Calculated results with some random noise added

formula, system, theory, remark, thermodynamic +3/+2 level above the valence band [eV]
"Hf0.5Zr0.5O2 in hafnia's polar orthorhombic form, with Hf and Zr in alternate (001) planes", C_O substitutional defect directly beside the Sc-on-Hf substitution, approximate HSE06, the host may rearrange around C_O–Sc_Hf(+3), 3.24